Machine-learning estimates, not calculations

When the Co_i-Cr_i pair in bixbyite In2O3 (Ia-3) is calculated with ML-predicted HSE06, the charge-conserving binding energy for Co_i(+2) + Cr_i(+2) → Co_i–Cr_i(+4) is -1.14 eV.
When the nearest-neighbour configuration of an interstitial Na atom and the P_Si substitutional defect in 4H-SiC (P63mc) is calculated with ML-estimated HSE06, the binding energy of the complex formed via P_Si(+1) + Na_i(+1) + 2 e⁻ → P_Si–Na_i(0) is 0.29 eV.